Formula & Symmetry & Functional & Largest phonon frequency in the Brillouin zone [1/cm] \\
\hline
C20H13ClO3 & P-1 & ML-r2SCAN & 3220 \\
Na4CdP2 & R-3m, #166 & ML-r2SCAN+rVV10 & 388 \\
AgAs & Pnma, #62 & ML-r2SCAN & 219 \\
Sr3Ca3Al4Zn8Ge4 & Immm, #71 & ML-r2SCAN & 315 \\
Sr2GaAsO6 & I4/m & ML-r2SCAN & 785 \\
BiGaSe3 & R-3, #148 & ML-r2SCAN+rVV10 & 252 \\
Ca7ZrC2N8 & Pc, #7 & ML-r2SCAN & 1935 \\
Sn2TiO4 & P6_3mc, #186 & ML-r2SCAN+U & 773 \\
IrFe2 & P6_3/mmc, #194 & ML-r2SCAN & 312 \\
Mn3Sb4O6F6 & R3, #146 & ML-r2SCAN+U & 731 \\
CdZn2BeTe4 & P4_2/nmc, #137 & ML-r2SCAN+rVV10 & 442 \\
Ba4InN & Cmcm, #63 & ML-r2SCAN+rVV10 & 316 \\
Sr3Ga4O9 & Cmm2, #35 & ML-r2SCAN & 784 \\
Fe2(SeO4)3 & R-3 & ML-r2SCAN+U & 1001 \\
Al3B & Pnma & ML-r2SCAN & 708 \\
Rb3Sc2AlF12 & P3_1, #144 & ML-r2SCAN & 690 \\